Crystal  Symmetry  Functional  Result
Al₇Cu₄GaO₁₆  P2/m, No. 10  ML-r2SCAN+U  B/G ratio 2.02
B₂CY  Pbam, No. 55  ML-DFT (r2SCAN)  interband ε2 at 1.25 eV 13.3
Ga₄GeSb₂Se  I4̄2m, No. 121  ML-r2SCAN+rVV10 and r2SCAN  magnitude of dh 0.00 pC/N
Sr2ZnO2(SeO4)  P1  ML-DFT (r2SCAN)  Debye velocity 2.48 km/s